ML-r2SCAN+U gives La4Co3AlO12 [P-1] an elastic constant (C11) of 312 GPa.
ML-DFT (r2SCAN) gives Al₂Cu₃AgCa₂ [P3m1] an elastic constant (C11) of 138 GPa.
ML-DFT (r2SCAN) predicts that CoBaSiGe₂ [I4̄m2] has an elastic constant (C11) of 124 GPa.
ML-DFT (r2SCAN) gives FePd5Au3Se8 [Pmm2] an elastic constant (C11) of 115 GPa.
ML-r2SCAN+rVV10 predicts that C₁₄H₂₄AuFrMg₂O₆S₂ [P1̄] has an elastic constant (C11) of 27 GPa.
ML-DFT (r2SCAN) gives In₇AgLa₂ [P4mm] an elastic constant (C11) of 76 GPa.
ML-r2SCAN+rVV10 predicts that ZrAs₃S₁₀ [Pbam] has an elastic constant (C11) of 24 GPa.
ML-DFT (r2SCAN) predicts that Al3Co6Ir4W2 [F-43m] has an elastic constant (C11) of 351 GPa.
ML-DFT (r2SCAN) gives calcium orthotellurate [R3̄] an elastic constant (C11) of 192 GPa.
ML-DFT (r2SCAN) predicts that Ga₂Ti₅Ge [I4/mcm] has an elastic constant (C11) of 238 GPa.
ML-DFT (r2SCAN) gives Cd₂Ca₆ON [Fm3̄m] an elastic constant (C11) of 83 GPa.
ML-DFT (r2SCAN) gives Ba₃Si₄Te [Pnma] an elastic constant (C11) of 58 GPa.
ML-DFT (r2SCAN) predicts that Zn₂Pt₃Ta [P4/mmm] has an elastic constant (C11) of 365 GPa.
ML-DFT (r2SCAN) predicts that Li₃SbSe₄ [P4̄3m] has an elastic constant (C11) of 33 GPa.
ML-r2SCAN+rVV10 gives ScLa₂Se [R3̄m] an elastic constant (C11) of 75 GPa.
ML-DFT (r2SCAN) gives Y₂SrBaS₅ [P1] an elastic constant (C11) of 104 GPa.
ML-DFT (r2SCAN) predicts that CaRh6SiP3 [P-6m2] has an elastic constant (C11) of 325 GPa.
ML-r2SCAN+rVV10 predicts that CdMgRb₈As₄ [P4₂mc] has an elastic constant (C11) of 32 GPa.
ML-DFT (r2SCAN) predicts that CuSc₂Ge₃ [Fmmm] has an elastic constant (C11) of 176 GPa.
ML-DFT (r2SCAN) gives CaYAs₂Pt₁₅ [Cm] an elastic constant (C11) of 268 GPa.
ML-r2SCAN+rVV10 gives NiSnSe₄ [C2/m] an elastic constant (C11) of 35 GPa.
ML-DFT (r2SCAN) gives Fe4RhSi [P4/mmm] an elastic constant (C11) of 291 GPa.
ML-DFT (r2SCAN) predicts that Gd3(BO3)Se3 [P-1] has an elastic constant (C11) of 137 GPa.
ML-DFT (r2SCAN) predicts that Au₂Ga₂Nb₂TaSc [I4̄m2] has an elastic constant (C11) of 200 GPa.
ML-DFT (r2SCAN) gives Ga₂Nb₃ZrC₂ [P3m1] an elastic constant (C11) of 304 GPa.
ML-r2SCAN+rVV10 predicts that Pt₃GaMn [P2₁/m] has an elastic constant (C11) of 279 GPa.
ML-DFT (r2SCAN) predicts that Au₆Ca₅F₂₈ [Pna2₁] has an elastic constant (C11) of 55 GPa.
ML-DFT (r2SCAN) gives Mg4F2Tc3 [C2/m] an elastic constant (C11) of 175 GPa.
ML-DFT (r2SCAN) gives HgAg₈Ca₃Ge₄S₁₆ [Pna2₁] an elastic constant (C11) of 71 GPa.
ML-DFT (r2SCAN) predicts that Au₄RhRa₇ [Cm] has an elastic constant (C11) of 34 GPa.
ML-DFT (r2SCAN) predicts that Zn3MoN4 [I-42m] has an elastic constant (C11) of 228 GPa.
ML-r2SCAN+rVV10 gives Nb₂Y₅S₄Br₉ [Immm] an elastic constant (C11) of 68 GPa.